Estimated by a model fitted to DFT

Q: What does surrogate HSE06 give for mobile interstitial Zr [+4] in silicon?
A: The migration barrier is 1.8 eV.

Q: What does ML-estimated HSE06 give for the +4 state of the interstitial Si atom in LaAlO3 (R-3c) (rhombohedral)?
A: The energy barrier for diffusion (excluding formation) is 2.31 eV.

Q: What does estimated HSE06 give for Y on Zr's site next to a vacancy of Zr in HfZrO4 (Pc) (an ordered alloy) (remark: shallow levels aren't counted)?
A: The -3/-5 charge-state transition energy above the VBM is 2.18 eV.

Task: estimate the ML-estimated HSE06 result for the Mn_Ga-Zr_Ga pair in β-Ga2O3 (C2/m) (remark: shallow levels aren't counted).
Answer: E(+2/+1) − E_VBM 1.32 eV

Task: estimate the ML-estimated r2SCAN result for the S_Ta-V_Ta pair in Ta (Im-3m) (bcc).
Answer: migration barrier 1.09 eV

Task: estimate the ML-estimated HSE06 result for the In_Ga-Ni_i complex in zinc-blende GaP.
Answer: binding energy (positive if they attract) (In_Ga(0) + Ni_i(+2) → In_Ga–Ni_i(+2)) 0.03 eV

Q: What does surrogate HSE06 give for a Cr atom at an interstitial site beside I on the C site in diamond?
A: The energy gain upon I_C(+3) + Cr_i(+2) → I_C–Cr_i(+5) is -3.13 eV.

Q: What does ML-predicted r2SCAN give for diffusing Cr interstitials, q = +1 in Y3Al5O12 (garnet)?
A: The long-range migration barrier is 0.74 eV.

Task: estimate the ML-HSE06 result for the Nb_Si-V_O complex in α-quartz SiO2 (remark: shallow levels aren't counted).
Answer: energy of the +3/+1 transition above the valence band top 1.67 eV

Task: estimate the ML-estimated HSE06 result for O at a site normally held by S next to Mo at an interstitial site in molybdenite (MoS2) (P63/mmc) (remark: shallow levels aren't counted).
Answer: +2/+1 level, VBM-referenced 0.79 eV

Q: What does ML-predicted HSE06 give for Na on Ga's site next to interstitial Li in wurtzite GaN?
A: The binding energy (positive if they attract) (Na_Ga(0) + Li_i(+1) → Na_Ga–Li_i(+1)) is 0.55 eV.

Task: estimate the surrogate HSE06 result for I on the Se sublattice adjacent to Al substituting for W in 2H-WSe2.
Answer: stabilization energy of the pair in Al_W(-3) + I_Se(+1) → Al_W–I_Se(-2) 1.48 eV

Q: What does estimated HSE06 give for the Re_Zn-Cl_i complex in wurtzite ZnO?
A: The charge-neutral pair binding energy is -0.03 eV.

Task: estimate the ML-estimated hybrid DFT (HSE06) result for F in an interstitial position adjacent to vanadium in an interstitial position in zincblende SiGe (modeled as an ordered alloy).
Answer: binding energy of the complex for E_F at the VBM (energy released on pairing) 0.32 eV

Task: estimate the estimated HSE06 result for the 1NN complex of Te substituting for O with Cu at an interstitial site in α-Al2O3.
Answer: binding energy (positive if they attract) (between neutral defects) 0.86 eV

Q: What does ML-predicted HSE06 give for Cl on the O sublattice and substitutional Be on the Cu site side by side in cuprite Cu2O?
A: The binding energy (positive if they attract) (Fermi level at the valence band's top) is -0.82 eV.

Task: estimate the ML-estimated r2SCAN result for C migration by the interstitial mechanism in GeO2 (P3121) (α-quartz, charge +2).
Answer: migration barrier 1.19 eV

Q: What does ML-HSE06 give for the Mn_Al-Sn_Al complex in wurtzite AlN?
A: The binding energy (positive if they attract) (Fermi level at the valence band's top) is -1.05 eV.

Task: estimate the estimated HSE06 result for N at a site normally held by O directly beside a single Be atom replacing Hf in polar orthorhombic HfO2.
Answer: Fermi-level-dependent binding energy at mid-gap -0.46 eV

Task: estimate the surrogate HSE06 result for Mg substituting for In in the first coordination shell of B occupying one In site in InGaZnO4 (P2/m) (an ordered alloy) (remark: shallow levels aren't counted).
Answer: energy of the +2/+1 transition above the valence band top 0.04 eV

Q: What does surrogate HSE06 give for the N_O-Ni_i complex in zircon, ZrSiO4 (remark: shallow levels aren't counted)?
A: The ε(+1/0) above the valence band maximum is 3.15 eV.

Q: What does surrogate HSE06 give for a complex of sulfur on the oxygen site and a vacant titanium site in rutile TiO2?
A: The fixed-charge binding energy (q = 0) is 2.9 eV.

Task: estimate the ML-predicted HSE06 result for substitutional tantalum on the zirconium sublattice paired with a nickel atom at an interstitial site in monoclinic ZrO2 (P21/c).
Answer: pair binding energy (Ta_Zr(0) + Ni_i(-1) → Ta_Zr–Ni_i(-1)) 0.49 eV

Q: What does ML-estimated HSE06 give for the Be_In-K_In complex in bixbyite In2O3 (remark: shallow levels aren't counted)?
A: The 0/-1 charge-state transition energy above the VBM is 1.03 eV.

Q: What does ML-estimated r2SCAN give for Li_Sc + V_Sc complex in the -5 charge state in Sc2O3 (Ia-3) (bixbyite)?
A: The migration barrier is 1.81 eV.

Q: What does surrogate HSE06 give for F on P's site next to O on P's site in cubic InP (F-43m)?
A: The binding energy, neutral complex from neutral partners is 0.73 eV.

Q: What does ML-HSE06 give for Sr occupying one B site in the first coordination shell of interstitial Ni in cubic BAs?
A: The complex binding energy, Sr_B(+1) + Ni_i(0) → Sr_B–Ni_i(+1) is 0.55 eV.

Q: What does estimated HSE06 give for Y on Mg's site next to interstitial Cr in rock-salt MgO (remark: shallow levels aren't counted)?
A: The +3/+2 ionization level above the VBM is 2.59 eV.

Task: estimate the ML-estimated HSE06 result for Ti on Hf's site next to Zn on Hf's site in hafnon, HfSiO4.
Answer: binding energy (attraction positive) for Ti_Hf(-2) + Zn_Hf(-2) → Ti_Hf–Zn_Hf(-4) -1.11 eV

Q: What does estimated HSE06 give for Re at a site normally held by Si with a single P atom replacing Si as its nearest neighbour in orthorhombic Si2N2O?
A: The Fermi-level-dependent binding energy at mid-gap is 0.42 eV.

Q: What does ML-estimated r2SCAN give for the Sc interstitial with charge +1 in hexagonal La2O3?
A: The long-range migration barrier is 1.19 eV.

Task: estimate the ML-predicted HSE06 result for a single N atom replacing O directly beside Ge on the Sn sublattice in rutile SnO2 (remark: shallow levels aren't counted).
Answer: ε(+5/+4) referenced to the valence band edge 0.47 eV